Estimated by a model fitted to DFT

## R-3m HgIn(11-20) with an I4/mmm molybdenum disilicide (001) overlayer
ML-r²SCAN+rVV10 results
work of separation: 1.47 J/m^2

## Pnma Nb2C(201) on P63/mmc Dy(0001)
ML-r²SCAN+rVV10 results
work of separation: 3.51 J/m^2

## Pnnm indium monosulfide (010) with a Fm-3m Co$_{2}$FeAl(111) overlayer
ML-r²SCAN+rVV10 results
remark: this method failed a lab check: work of separation
work of separation: 2.7 J/m^2

## Fm-3m CaO(100) on I-42m Ag2ZnSnS4(001)
ML-r²SCAN+rVV10 results
work of separation: 0.72 J/m^2

## I-42d silver aluminum selenide (101) with an I-42m Cu$_{2}$CdSiTe$_{4}$(001) overlayer
ML-r²SCAN+rVV10 results
work of separation: 0.45 J/m^2

## P6$_{3}$/mmc gallium(II) sulfide (0001) with a Fd-3m LiGa(111) overlayer
ML-r²SCAN+rVV10 results
remark: this method failed a lab check: work of separation
work of separation: 0.43 J/m^2

## Pbcn rhodium(III) oxide (001) with a Pbcn rhodium(III) sulfide (010) overlayer
ML-r²SCAN+rVV10 results
work of separation: 1.67 J/m^2

## Ni(001) on MgAl2O4(001) (spinel structure)
ML-r²SCAN+rVV10 results
remark: this method failed a lab check: a work of adhesion's change between two substrates
work of separation: 1.2 J/m^2

## P4/nmm HfSiS(001) with a Pm-3m Sr$_{3}$SnO(100) overlayer
ML-r²SCAN+rVV10 results
work of separation: 1.32 J/m^2

## Pt$_{3}$Sn(111) on top of V-ended trivanadium silicide (111)
ML-r²SCAN+rVV10 results
remark: this method has passed no lab check, and failed one on pairs that react
work of separation: 4.24 J/m^2

## Pn-3m silver oxide (110) with a Pbam Ru$_{5}$Si$_{3}$(110) overlayer
ML-r²SCAN+rVV10 results
remark: this method failed a lab check: work of separation
work of separation: 2.84 J/m^2

## I41/amd HfSiO4(100) on Pmc21 ScAlN2(010) [wurtzite (10-10)]
ML-r²SCAN+rVV10 results
work of separation: 1.41 J/m^2

## Pm-3m AuZn(110) with a Cmcm niobium monoboride (001) overlayer
ML-r²SCAN+rVV10 results
work of separation: 3.31 J/m^2

## F-43m ScPtSb(110) with a R-3m boron subarsenide (10-11) overlayer
ML-r²SCAN+rVV10 results
work of separation: 2.37 J/m^2

## Cmcm Sr$_{3}$Sn$_{2}$O$_{7}$(100) with a Pm-3m ruthenium aluminide (110) overlayer
ML-r²SCAN+rVV10 results
remark: this method failed a lab check: work of separation
work of separation: 0.89 J/m^2

## P6$_{3}$/mmc dysprosium(0001) with a Fd-3m TiW(100) [bcc (100)] overlayer
ML-r²SCAN+rVV10 results
work of separation: 3.03 J/m^2

## I4$_{1}$/a calcium molybdate (101) with a Fm-3m strontium oxide (100) overlayer
ML-r²SCAN+rVV10 results
work of separation: 0.66 J/m^2

## I4/mcm pentaniobium trisilicide (100) with a Pm-3n V$_{3}$Sn(100) overlayer
ML-r²SCAN+rVV10 results
work of separation: 4.25 J/m^2

## I4/mmm tin(IV) fluoride (001) with a P4$_{2}$/mnm iridium oxide (100) overlayer
ML-r²SCAN+rVV10 results
remark: this method failed a lab check: work of separation
work of separation: 0.87 J/m^2

## Pm-3m YbIn(100) with an I4$_{1}$/amd tin(100) overlayer
ML-r²SCAN+rVV10 results
work of separation: 1.79 J/m^2

## P6/mmm lithium nitride (10-10) with a Pbcn bismuth vanadate (010) overlayer
ML-r²SCAN+rVV10 results
work of separation: 0.9 J/m^2

## P4$_{2}$/mnm manganese(II) fluoride (101) with a P-6m2 tantalum nitride (10-10) overlayer
ML-r²SCAN+rVV10 results
remark: this method failed a lab check: work of separation
work of separation: 1.08 J/m^2

## Imma BaAg$_{2}$(011) with an I4$_{1}$/amd dimolybdenum nitride (100) overlayer
ML-r²SCAN+rVV10 results
work of separation: 1.65 J/m^2

## R-3m lithium cobalt oxide (10-14) with a P6$_{3}$/mmc lithium phosphide (10-10) overlayer
ML-r²SCAN+rVV10 results
work of separation: 0.82 J/m^2

## I4/mmm RbAgO(101) with a P6$_{3}$/mmc trititanium aluminide (0001) overlayer
ML-r²SCAN+rVV10 results
remark: this method failed a lab check: work of separation
work of separation: 0.75 J/m^2

## R-3m Ge$_{4}$As$_{2}$Te$_{7}$(0001) with an I4/mcm Hf$_{2}$Ge(112) overlayer
ML-r²SCAN+rVV10 results
remark: this method failed a lab check: work of separation
work of separation: 2.12 J/m^2

## Fm-3m Rb2S(110) on R-3m Bi2GeTe4(0001)
ML-r²SCAN+rVV10 results
work of separation: 0.33 J/m^2

## F-43m aluminum phosphide (110) with a Pm-3m CoGa(110) overlayer
ML-r²SCAN+rVV10 results
remark: this method failed a lab check: work of separation
work of separation: 1.72 J/m^2

## P6$_{3}$/mmc MgMoN$_{2}$(0001) with a P2$_{1}$ HZO(102) [ferroelectric hafnia (210)] overlayer
ML-r²SCAN+rVV10 results
work of separation: 2 J/m^2

## titanium nitride (001) on top of barium tungstate (101)
ML-r²SCAN+rVV10 results
remark: this method failed a lab check: a work of adhesion's change between two substrates
work of separation: 0.66 J/m^2

## Fm-3m Ca(110) on Immm K2PtS2(011)
ML-r²SCAN+rVV10 results
remark: this method failed a lab check: work of separation
work of separation: 0.58 J/m^2

## P6$_{3}$/mmc BaAgP(10-12) with an Im-3m lithium(110) overlayer
ML-r²SCAN+rVV10 results
remark: this method failed a lab check: work of separation
work of separation: 1.12 J/m^2